# ML estimates for real and hypothetical materials

[ML-DFT-r2SCAN] Sr8Sb2Pd2Pt(001) slab (space group No. 12): surface formation energy = 0.5 J m⁻²
[ML-r²SCAN+rVV10] AlAs(110) (F-43m) on a Ga2AsP(100) (P-4m2) [zincblende (110)] substrate (remark: this method failed a lab check): work per unit area to separate the interface into two free surfaces = 2.0 J m⁻²
[ML-DFT-PBEsol] ZrNbCu4(20-23) slab (space group No. 186): electron work function = 4.2 eV
[ML-r²SCAN+U+rVV10] Hf2SnGeO8(001) slab (space group No. 121): ionization potential = 7.8 eV
[ML-r²SCAN+rVV10] a-TiAlOxNy (Ti:Al = 85:15, O:N = 74:26) (remark: a learned potential made the glass): E_form = -2.8 eV/atom
[ML-DFT-r2SCAN] LaY5Pb6 (space group No. 65): plasma frequency = 3.9 eV
[ML-DFT-r2SCAN] Sr2Zn2S3(310) slab (space group No. 12), from the bulk band edges: ionization potential = 3.7 eV
[ML-r²SCAN+rVV10 with HSE06 band edges] Mg3ZnSe4 (space group No. 215), Zn-on-Mg antisite, in the growth environment that most promotes this defect (remark: further charges may be stable): formation energy with the Fermi level at midgap = 0.0 eV
[ML-DFT-r2SCAN] magnesium in copper at 800 K: grain boundary segregation free energy = -0.4 eV
[ML-r²SCAN+rVV10] ScPtGe3As9 (space group No. 6): formation energy = -0.3 eV/atom
[ML-r²SCAN with HSE06 band edges] Ag2CdSiS4 (space group No. 82), S vacancy defect, in the growth environment that most promotes this defect (remark: further charges may be stable): formation energy with the Fermi level at midgap = 1.8 eV
[ML-DFT-HSE06] InGaAl2S4 (space group No. 97): predicted bandgap = 0.8 eV
[ML-r²SCAN, averaged at 300 K, over all directions] Mg2ZnO3 (space group No. 139): ⟨m_h*⟩ = 1.2 m₀
[ML-r²SCAN+rVV10 with HSE06 band edges] BaTiO3(100) (P4mm) covered by HfS2(0001) (P-3m1): valence band offset E_v(HfS2) − E_v(BaTiO3) = 0.0 eV
[ML-DFT-r2SCAN] Ti3PtB7 (space group No. 63): predicted bandgap = 0.0 eV
[ML-r²SCAN+rVV10] Ca3TeSe2(102) slab (space group No. 59): surface formation energy = 0.5 J m⁻²